Machine-learning estimates for real and hypothetical materials (not simulated directly)

ML-r2SCAN+rVV10 run on amorphous Nb0.42La0.34Zr0.24Ox (remark: a learned potential made the glass) finished: mass density (ρ) = 5.45 g/cm^3
ML-r2SCAN+rVV10 with HSE06 band edges run on cubic KBr(100)/rhombohedral ScAlCO(01-12) heterointerface finished: Ev(film) - Ev(substrate) = -4.24 eV
ML-r2SCAN+rVV10 with HSE06 band edges run on BiSbTe3 (R3m, no. 160), tellurium-on-antimony antisite defect, growth conditions most conducive to defect formation (remark: further charges may be stable) finished: defect formation energy at mid-gap = 0.61 eV
ML-r2SCAN run on Ta3NbO4(AsO4)4 (P4, no. 75) finished: shear modulus G = 57 GPa
ML-r2SCAN run on BaSrSn (F-43m, no. 216), temperature: 300 finished: lattice contribution to the thermal conductivity at 300 K (directional average, single isotope per element, r2SCAN + BTE) = 2.43 W/(m K)
ML-r2SCAN+rVV10 run on monolayer WSi2N4 on a RuO2(110) electrode finished: Wad (unrelaxed) = 0.41 J/m^2
ML-r2SCAN+rVV10 with HSE06 band edges run on monolayer MoSi2N4 on a Ti2CCl2 electrode (remark: this method failed a lab check) finished: n-type barrier height = 1.36 eV
ML-r2SCAN+rVV10 run on In5Ga5Sb8AsP (I-4, no. 82) finished: lattice contribution to the thermal conductivity at 300 K (directional average, single isotope per element, r2SCAN + BTE) = 10.2 W/(m K)